Predictions of a model fitted to DFT (not simulated directly):

non-crystalline Mg<sub>0.61</sub>Ti<sub>0.39</sub>O<sub>1.39</sub> was studied in ML-r2SCAN+rVV10 (remark: a learned potential made the glass), where its formation energy equals -3.13 eV/atom. non-crystalline Zr<sub>0.53</sub>Al<sub>0.32</sub>Ga<sub>0.1</sub>P<sub>0.05</sub>O<sub>1.815</sub> was studied in ML-r2SCAN+rVV10 (remark: a learned potential made the glass), where its formation energy equals -3.32 eV/atom. Within ML-r2SCAN+rVV10, non-crystalline Bi<sub>0.63</sub>Hf<sub>0.19</sub>Zn<sub>0.18</sub>O<sub>1.505</sub> (remark: a learned potential made the glass) is found to have a formation energy of -1.88 eV/atom. non-crystalline Zr<sub>0.43</sub>Ti<sub>0.24</sub>Ta<sub>0.18</sub>Nb<sub>0.15</sub>O<sub>2.165</sub> was studied in ML-r2SCAN+rVV10 (remark: a learned potential made the glass), where its formation energy equals -3.33 eV/atom. non-crystalline Si<sub>0.32</sub>In<sub>0.31</sub>W<sub>0.2</sub>Sn<sub>0.17</sub>O<sub>2.045</sub> was studied in ML-r2SCAN+rVV10 (remark: a learned potential made the glass), where its formation energy equals -2.24 eV/atom. non-crystalline HfAlSiO<sub>x</sub>N<sub>y</sub> (Hf:Al:Si = 45:33:22, O:N = 70:30) was studied in ML-r2SCAN+rVV10 (remark: a learned potential made the glass), where its formation energy equals -2.76 eV/atom. Within ML-r2SCAN+rVV10, non-crystalline P<sub>11</sub>S<sub>19</sub>Si<sub>4</sub>Te<sub>66</sub> (remark: a learned potential made the glass) is found to have a formation energy of 0.04 eV/atom. Within ML-r2SCAN+rVV10, non-crystalline Ge<sub>28</sub>S<sub>26</sub>Se<sub>46</sub> (remark: a learned potential made the glass) is found to have a formation energy of -0.20 eV/atom. a-Al<sub>17</sub>La<sub>20</sub>Ni<sub>63</sub> was studied in ML-r²SCAN (remark: a learned potential made the glass), where its formation energy equals -0.31 eV/atom. Within ML-r2SCAN+rVV10, non-crystalline In<sub>0.46</sub>Si<sub>0.41</sub>B<sub>0.13</sub>O<sub>1.705</sub> (remark: a learned potential made the glass) is found to have a formation energy of -2.38 eV/atom. Within ML-r²SCAN, a-B<sub>4</sub>Nb<sub>15</sub>Ni<sub>64</sub>Si<sub>17</sub> (remark: a learned potential made the glass) is found to have a formation energy of -0.29 eV/atom. Within ML-r2SCAN+rVV10, non-crystalline Si<sub>0.56</sub>Li<sub>0.32</sub>B<sub>0.12</sub>O<sub>1.46</sub> (remark: a learned potential made the glass) is found to have a formation energy of -2.81 eV/atom. non-crystalline Sc<sub>0.8</sub>In<sub>0.2</sub>O<sub>1.5</sub> was studied in ML-r2SCAN+rVV10 (remark: a learned potential made the glass), where its formation energy equals -3.37 eV/atom. Within ML-r2SCAN+rVV10, non-crystalline HfScSiAlO<sub>x</sub>N<sub>y</sub> (Hf:Sc:Si:Al = 61:16:15:8, O:N = 78:22) (remark: a learned potential made the glass) is found to have a formation energy of -3.12 eV/atom. non-crystalline Al<sub>15</sub>Mo<sub>82</sub>N<sub>3</sub> was studied in ML-r²SCAN (remark: a learned potential made the glass), where its formation energy equals 0.17 eV/atom. non-crystalline Si<sub>0.52</sub>Al<sub>0.26</sub>Zr<sub>0.15</sub>Ti<sub>0.07</sub>O<sub>1.87</sub> was studied in ML-r2SCAN+rVV10 (remark: a learned potential made the glass), where its formation energy equals -3.12 eV/atom.